Note: every value here is a machine-learned estimate of the named method's result; none was calculated or measured. Some random noise has been added.

Here the pairing energy for neutral defects (positive means attraction) for the complex formed by a Bi substitutional on O and Pt in an interstitial position in bixbyite In2O3 is given by ML-estimated HSE06 as about 2.8 eV.
Our ML-estimated HSE06 estimate of the E_bind (isolated defects minus complex) for neutral pair from neutral constituents for the Mo-Au pair (Moᵢ–Au(La)) in rhombohedral LaAlO₃ (R3̄c, no. 167) is 6.8 eV.
If you need the E_bind for neutral pair from neutral constituents (isolated defects minus complex) for the Ni–Ti complex (Niᵢ–Tiᵢ) in zinc-blende cadmium(II) telluride, ML-estimated HSE06 gives 1.96 eV.
Estimated complex binding energy (positive = bound) for neutral defects for substitutional Y next to substitutional La in diamond (carbon) (ML-estimated HSE06): 2.57 eV.
